Every entry in this file is a machine-learned estimate of what the listed functional would return, not a calculated or measured result. Some random noise has been added.

Based on ML-estimated r2SCAN, the segregation energy (final minus initial energy as the dopant leaves the semiconductor interior for the best interface site) for a single oxygen interstitial located at the SiGe(100)/ZrSi₂ (C49) boundary (remark: an idealized interface) is estimated at about -1.2 eV.
For one chromium atom in an interstitial position located at the Si(111)/Zr₅Si₃ (Mn5Si3 type) boundary (remark: an idealized interface), the solute segregation energy (energy with the dopant at its preferred interface site less that with it in the semiconductor) expected from ML-estimated r2SCAN is -2.9 eV.
According to ML-estimated r2SCAN, the interface segregation energy (lowest-energy interface site minus semiconductor bulk site) for the TaPt₂/Si(100) heterointerface hosting one niobium atom in an interstitial position (remark: an idealized interface) equals -1.7 eV.
Property: segregation energy (minimum dopant energy over interface sites minus its energy within the semiconductor); system: an extra chromium atom between lattice sites at the plane of contact between Dy₀.₉Si₀.₁O₁.₅₅ and SiGe(100) (remark: an idealized interface; a learned potential made the glass); ML-estimated r2SCAN value: -6.8 eV.
The ML-estimated r2SCAN functional places the interface segregation energy for substitutional gallium at the interface that Si₃Ge(001) forms with Al₂O₃ (remark: an idealized interface; a learned potential made the glass) at 0.0 eV.
In the case of the Cr_i defect in the interfacial region of La₅Si₃/Si(100) (remark: an idealized interface), the interface segregation energy (lowest-energy interface site minus semiconductor bulk site) from ML-estimated r2SCAN is -1.4 eV.
